orthorhombic Ca2Pd2CdSb (space group Ibam, #72) by ML-r2SCAN meta-GGA -> lowest plasma frequency ωp 2.36 eV
tetragonal LaAg4Zr8 (space group I4/mmm, #139) by ML-r2SCAN meta-GGA -> lowest plasma frequency ωp 2.25 eV
hexagonal Cu2Au3Zn3 (space group P-62m, #189) by ML-r2SCAN meta-GGA -> lowest plasma frequency ωp 6.53 eV
rhombohedral YAuAl4Ge2 (space group R-3m, #166) by ML-r2SCAN meta-GGA -> lowest plasma frequency ωp 1.91 eV
rhombohedral Ta2Pd3Ni (space group R-3m, #166) by ML-r2SCAN meta-GGA -> lowest plasma frequency ωp 3.93 eV
monoclinic Gd4Er3Ga2Ge2 (space group Cm, #8) by ML-r2SCAN meta-GGA -> lowest plasma frequency ωp 1.19 eV
tetragonal Ba2Ca4Cu2Au7 (space group P4/mmm, #123) by ML-r2SCAN meta-GGA -> lowest plasma frequency ωp 3.46 eV
Co3As6Pd2Rh3S10 (space group P-6) by ML-r2SCAN meta-GGA -> lowest plasma frequency ωp 0.97 eV
TiCoAgPt12Rh7 (space group P3m1) by ML-r2SCAN meta-GGA -> lowest plasma frequency ωp 2.81 eV
hexagonal Mg3RhPd3Si2 (space group P-62m, #189) by ML-r2SCAN meta-GGA -> lowest plasma frequency ωp 3.77 eV
hexagonal Ni2GaSi (space group P-6m2, #187) by ML-r2SCAN meta-GGA -> lowest plasma frequency ωp 5.06 eV
orthorhombic Sc8Ge3Sb3 (space group Pbca, #61) by ML-r²SCAN+rVV10 -> lowest plasma frequency ωp 1.16 eV
NbIr2Te6 (space group C2/m) by ML-r²SCAN+rVV10 -> lowest plasma frequency ωp 1.67 eV
Ti4Sn3Mo2AsN2 (space group Pm) by ML-r2SCAN meta-GGA -> lowest plasma frequency ωp 1.75 eV
monoclinic La2Co2Al2As (space group C2/m, #12) by ML-r2SCAN meta-GGA -> lowest plasma frequency ωp 1.59 eV
trigonal Y3AsSe2 (space group P-3m1, #164) by ML-r²SCAN+rVV10 -> lowest plasma frequency ωp 4.98 eV
orthorhombic Hf2Ir5Sn (space group Pbam, #55) by ML-r2SCAN meta-GGA -> lowest plasma frequency ωp 1.93 eV
orthorhombic Pt6Rh5Cu (space group Cmmm, #65) by ML-r2SCAN meta-GGA -> lowest plasma frequency ωp 4.31 eV
SrZrRb (space group P4/nmm) by ML-r²SCAN+rVV10 -> lowest plasma frequency ωp 1.00 eV
tetragonal CaZr2Fe2 (space group I4/mmm, #139) by ML-r2SCAN meta-GGA -> lowest plasma frequency ωp 1.99 eV
tetragonal NiPd6In (space group P4/mmm, #123) by ML-r2SCAN meta-GGA -> lowest plasma frequency ωp 4.04 eV
tetragonal YCo2Si2 (space group I4/mmm, #139) by ML-r2SCAN meta-GGA -> lowest plasma frequency ωp 3.51 eV
Mn2ZnGaIr12 (space group Pmm2) by ML-r2SCAN meta-GGA -> lowest plasma frequency ωp 2.62 eV
hexagonal Th5Se3 (space group P63/mcm, #193) by ML-r2SCAN meta-GGA -> lowest plasma frequency ωp 2.57 eV